Estimated by a model fitted to DFT

MoSi2-type TaNi2(001)/hexagonal MgB2(0001) stack by ML-predicted r2SCAN+rVV10 → W_sep 5.28 J m⁻²
I4/mmm Ca4P2O(001) on Pnma BaBr2(100) by ML-predicted r2SCAN+rVV10 → W_sep 0.32 J m⁻²
fcc Ni(111)/fcc Cu(110) stack by ML-predicted r2SCAN+rVV10 → W_sep 3.33 J m⁻²
trigonal Pd3P2S8(0001)/rhombohedral RbYS2(0001) stack by ML-predicted r2SCAN+rVV10 → W_sep 0.31 J m⁻²
trigonal Sc2C(0001)/TiSi2(111) [Fddd] stack by ML-predicted r2SCAN+rVV10 → W_sep 2.91 J m⁻²
pyrite-type PtAs2(110)/orthorhombic SrZrO3(001) stack by ML-predicted r2SCAN+rVV10 → W_sep 1.24 J m⁻²
orthorhombic BaPd(010)/L12 NbRh3(100) stack by ML-predicted r2SCAN+rVV10 → W_sep 1.96 J m⁻²
antifluorite-structured Na2O(111) with an Al3Sc(111) overlayer by ML-predicted r2SCAN+rVV10 (remark: this method failed a lab check: a work of adhesion's change between two substrates) → W_sep 0.45 J m⁻²
Pnma ZrPtGe(100) on Fd-3m ZrW2(110) by ML-predicted r2SCAN+rVV10 → W_sep 4.2 J m⁻²
cubic PbTe(100)/marcasite-type OsSb2(101) stack by ML-predicted r2SCAN+rVV10 → W_sep 1.19 J m⁻²
tetragonal VNi3(001)/bcc Cs(110) stack by ML-predicted r2SCAN+rVV10 → W_sep 1.07 J m⁻²
half-Heusler TmNiSb(110)/antifluorite Na2O(110) stack by ML-predicted r2SCAN+rVV10 → W_sep 1.33 J m⁻²
P-3m1 Sm2O2S(01-11) on P-4m2 InGaSb2(100) [zincblende (110)] by ML-predicted r2SCAN+rVV10 → W_sep 0.39 J m⁻²
hexagonal TaB2(0001)/chalcopyrite CuInTe2(103) stack by ML-predicted r2SCAN+rVV10 (remark: this method failed a lab check: work of separation) → W_sep 2.85 J m⁻²
C15 NdMg2(111)/body-centered tetragonal In(001) stack by ML-predicted r2SCAN+rVV10 → W_sep 1.89 J m⁻²
orthorhombic Fe3Al2Si4(001)/CrB-type NiB(010) stack by ML-predicted r2SCAN+rVV10 → W_sep 3.7 J m⁻²
orthorhombic BaI2(100)/anti-PbCl2-type Cs2S(100) stack by ML-predicted r2SCAN+rVV10 → W_sep 0.3 J m⁻²
Pm-3m YbPd(110) on Pm-3m ThTe(110) by ML-predicted r2SCAN+rVV10 → W_sep 1.8 J m⁻²
TaN(11-20) [P-62m]/cubic ScAl3(100) stack by ML-predicted r2SCAN+rVV10 → W_sep 3.2 J m⁻²
bcc Cs(111)/β-PbF2(111) stack by ML-predicted r2SCAN+rVV10 (remark: this method failed a lab check: work of separation) → W_sep 0.45 J m⁻²
hexagonal Ta5N6(0001)/orthorhombic Fe3C(010) stack by ML-predicted r2SCAN+rVV10 → W_sep 3.3 J m⁻²
cubic LaSb(100)/hexagonal WSe2(0001) stack by ML-predicted r2SCAN+rVV10 (remark: this method failed a lab check: work of separation) → W_sep 0.37 J m⁻²
tetragonal Nb3Si(110)/hexagonal AgCoO2(0001) stack by ML-predicted r2SCAN+rVV10 (remark: this method failed a lab check: work of separation) → W_sep 2.77 J m⁻²
tetragonal Ti2N(111)/tetragonal CuAu(001) stack by ML-predicted r2SCAN+rVV10 → W_sep 3.75 J m⁻²